- rhombohedral Mn3Cu2Hg3Se11 [No. 148]: ML-r2SCAN+rVV10 ΔHf -0.37 eV per atom
- orthorhombic SnRhGaO6 [No. 47]: ML-r2SCAN+U shear modulus G 98 GPa
- tetragonal BaSr2Ga (102) [No. 123]: ML-r2SCAN meta-GGA surface energy per unit area 0.41 J/m2
- Fm-3m ZrO2(110) on P42/mnm MgF2(110): ML-r2SCAN+rVV10 (remark: this method failed a lab check) work of separation (WoS) 1.03 J/m2
- bilayer SiAsO3F: ML-r2SCAN+rVV10 (remark: this method failed a lab check) reversible work of separation per unit interface area 0.232 J/m2
- Ti3MnRu2 [P4/mmm]: ML-r2SCAN meta-GGA ΔHf -0.60 eV per atom
- Na(110) on AlN(11−20) (wurtzite structure): ML-r2SCAN+rVV10 with HSE06 band edges electron barrier height 2.30 eV
- cubic CoZn3 [No. 221]: ML-r2SCAN meta-GGA (remark: without LO-TO splitting) top zone-centre optical mode 235 1/cm
- triclinic MgPo(PO4)2·4H2O [No. 2]: ML-HSE06 hybrid DFT estimated energy band gap 5.41 eV
- triclinic CaMgZr3O8 [No. 1]: ML-r2SCAN meta-GGA electronic contribution to the dielectric constant from r2SCAN 4.03
- amorphous Ge52Ba31Hf13La4 oxynitride with 22% N: ML-r2SCAN meta-GGA (remark: a learned potential made the glass) static relative permittivity 13.0
- orthorhombic Ba2In3Sn [No. 25]: ML-r2SCAN meta-GGA shear modulus G 23.1 GPa
- orthorhombic AsOF3 [No. 63], F vacancy: ML-HSE06 hybrid DFT (remark: further charges may be stable) trap level Et − Ev (+/0) 2.99 eV
- YInGa2O6 [R3]: ML-r2SCAN+rVV10 shear modulus G 72 GPa
- Ba2TiO4(001) (P2_1/c)/ZnSe(110) (F-43m) interface: ML-r2SCAN+rVV10 (remark: this method failed a lab check) work of separation (WoS) 0.75 J/m2
- orthorhombic BaAs2Se4 [No. 62]: ML-r2SCAN meta-GGA r2SCAN-BTE orientationally averaged lattice thermal conductivity at 300 K in the isotopically pure limit 0.71 W/m-K